Values estimated by a neural network (not simulated directly)

[ML-HSE06 hybrid DFT] Ni(HSeO3)2·4H2O (C2/c): ε_inf = 2.59
[ML-r2SCAN meta-GGA] In2Se2S (I41md), (110) surface: F adsorption energy (r2SCAN) = 0.24 eV
[ML-r2SCAN+U] PdScF6 (palladium scandium fluoride) (P-1): mh* = 15.1 m0
[ML-HSE06+SOC] ZnxCd1−xSe (x = 0.1875)/AlAs1−xSbx (x = 0.3125) heterojunction, coherently strained to (001)-oriented Zn0.375Mg0.625Se (remark: this method failed a lab check): conduction band step from the first layer to the second layer = 0.93 eV
[ML-r2SCANh] MgCdZnP2 (magnesium cadmium zinc phosphide) (P3m1): formation energy = -0.41 eV per atom
[ML-r2SCAN+rVV10] amorphous Ti0.46Zr0.41Sn0.13O2 (remark: a learned potential made the glass): ρ = 4.98 g/cm3
[ML-r2SCAN with hybrid band edges] amorphous Lu2O3 on monolayer MoS2 (remark: a learned potential made the glass; this method failed a lab check): conduction band step from the semiconductor to the insulator = 3.18 eV
[ML-r2SCAN meta-GGA] amorphous Sb73Y19Sc8 oxynitride with 26% N (remark: a learned potential made the glass): estimated Eg including tail states = 2.25 eV
[ML-HSE06 hybrid DFT] K8Hf4Cl5O4F15 (Immm): estimated energy gap = 5.27 eV
[ML-r2SCAN meta-GGA] amorphous Ga0.52N0.48 (remark: a learned potential made the glass): ρ = 5.56 g/cm3
[ML-DFT-LDA] La2TbAu2As4 (lanthanum terbium gold arsenide) (C2/m), (11-3) face: work function = 4.32 eV
[ML-r2SCAN meta-GGA] AlV (P4/nmm), (102) surface: work function = 4.39 eV